formula, theory, remark, interfacial work of separation [J/m²]
"hexagonal copper aluminum oxide (112̄0)/rhombohedral lanthanum aluminate (112̄0) interface, lattice match 2", ML-r²SCAN+rVV10, this method failed a lab check, 1.72